# Values estimated by a neural network for possibly hypothetical materials

formula, symmetry, system, theory, remark, result
CaAsF10B, "Pnma, No. 62", (112) surface, ML-DFT (r2SCAN), -, surface energy 0.20 J/m2
V2CrPb3O9, "C2/m, No. 12", -, ML-r2SCAN+U, -, hole mass 3.7 m_e
orthorhombic CaSc2O4(001)/cubic Mg3P2(110) stack, -, -, ML-r2SCAN+rVV10 with HSE06 band edges, -, valence offset (film less substrate) -2.30 eV
"InAs–Hg0.125Zn0.375Mg0.5Se heterointerface, (001) orientation, at the in-plane lattice constant of GaSb", -, -, ML-HSE06 + spin-orbit coupling, this method failed a lab check, electron barrier from the first layer into the second 0.80 eV
CaB2C2, Cmce, interstitial B, ML-hybrid DFT (HSE06), further charges may be stable, transition level above valence band (+1/0) 0.80 eV
plutonium(III) fluoride, "P6_3/mmc, No. 194", -, ML-DFT (r2SCAN), without LO-TO splitting, highest zone-center phonon 453 cm-1
GaCoN2, "I-42d, No. 122", "one gallium and one cobalt atom with their lattice sites swapped, charge: 0", ML-DFT (r2SCAN), -, energy to exchange two nearby atoms 0.26 eV
cubic CuCl(110)/tetragonal Ca4P2O(001) stack, -, -, ML-r2SCAN+rVV10 with HSE06 band edges, -, valence offset (film less substrate) -0.43 eV